Surrogate-model predictions

formula & space group & system & method & result \\
\hline
rhombohedral perovskite LaAlO$_3$ & - & Hf substitutional on Al next to a W substitutional on Al (Hf$_{\mathrm{Al}}$–W$_{\mathrm{Al}}$) & estimated hybrid DFT (HSE06) & binding energy for (Hf$_{\mathrm{Al}}$-W$_{\mathrm{Al}}$)[+4] from Hf$_{\mathrm{Al}}$[+1] + W$_{\mathrm{Al}}$[+3] (energy released on pairing) -0.3 eV \\
sinoite (Si$_2$N$_2$O) & - & W substitutional on Si next to a K interstitial defect (W$_{\mathrm{Si}}$–K$_{\mathrm{i}}$) & surrogate hybrid DFT (HSE06) & binding energy for (W$_{\mathrm{Si}}$-K$_{\mathrm{i}}$)[+3] from W$_{\mathrm{Si}}$[+2] + K$_{\mathrm{i}}$[+1] (energy released on pairing) -1.03 eV \\
zinc-blende ZnSe & F$\bar{4}$3m, #216 & N substitutional on Se next to a Co interstitial defect (N$_{\mathrm{Se}}$–Co$_{\mathrm{i}}$) & ML-predicted hybrid DFT (HSE06) & binding energy for (N$_{\mathrm{Se}}$-Co$_{\mathrm{i}}$)[0] from N$_{\mathrm{Se}}$[-1] + Co$_{\mathrm{i}}$[+1] (energy released on pairing) 0.78 eV \\
4H-SiC & P63mc & Al on C's site next to vanadium (V, which isn't a vacancy) on Si's site & ML-hybrid DFT (HSE06) & binding energy for (Al$_{\mathrm{C}}$-vanadium$_{\mathrm{Si}}$)[+3] from Al$_{\mathrm{C}}$[+2] + vanadium$_{\mathrm{Si}}$[+1] (energy released on pairing) 0.45 eV \\